Estimates, from a fitted model

Columns: ML-estimated volume modulus [GPa]; ML-estimated volume per atom V₀ [Å³]; ML-estimated Young modulus [gigapascals]; ML-estimated Debye temperature [K]; ML-estimated coefficient of thermal conductivity [W m⁻¹ K⁻¹]
MnFe$_6$Ga 138, 12.20, 185, 400, 14.9
Ti$_{0.33}$Mo$_{0.67}$ 214, 16.27, 207, 410, 64
Li$_2$W$_3$V$_2$O$_{15}$ 76, 11.81, 104, 370, 2.36
InH 24.1, 17.57, 34.1, 190, 20.6
Rb$_2$SCl$_6$ 16.0, 27.2, 20.6, 180, 0.83
K$_{24}$C$_{136}$ 96, 11.94, 179, 550, 62
Sn7Co3 110, 18.97, 150, 310, 15.2
Y10Mn3Ga6 73, 23.4, 102, 290, 1.90